Q: What does ML-r2SCAN+rVV10 with HSE06 band edges give for the Cr3C2(100) [Pnma]/InSb(110) [F-43m] interface, coincidence cell 2 (remark: this method failed a lab check)?
A: The n-type Schottky barrier is -0.25 eV.

Q: What does ML-HSE06 + spin-orbit coupling give for the interface of AlGaAs (Al fraction 0.9375) with Al0.125Ga0.875As0.9375Sb0.0625, coherently strained to (001)-oriented GaP (remark: this method failed a lab check)?
A: The ΔEv (Al0.9375Ga0.0625As relative to Al0.125Ga0.875As0.9375Sb0.0625) is -0.63 eV.

Q: What does ML-r2SCAN+rVV10 give for monoclinic C9H11Cl2NO2 (C2/m, monoclinic)?
A: The hole effective mass is 7.5 m_0.

Task: estimate the ML-DFT-r2SCAN result for orthorhombic URuP(0 0 1) (Pnma, orthorhombic).
Answer: work function 3.59 eV

Q: What does ML-r2SCAN with HSE06 band edges give for the Ti3Ga/diamond(111) interface (remark: this method failed a lab check)?
A: The n-type Schottky barrier is 3.91 eV.

Task: estimate the ML-DFT-r2SCAN result for neutral V(O) in tetragonal strontium magnesium molybdate (Sr2MgMoO6) (I4/m, tetragonal) (O-rich chemical potentials).
Answer: formation energy E_f 4.97 eV

Task: estimate the ML-DFT-r2SCAN result for tetragonal La2MgIn9 (P4/mmm, tetragonal).
Answer: estimated energy gap 0.00 eV

Q: What does ML-DFT-r2SCAN give for orthorhombic ScTi2Ru3 (Cmcm, orthorhombic)?
A: The incompressibility is 196 GPa.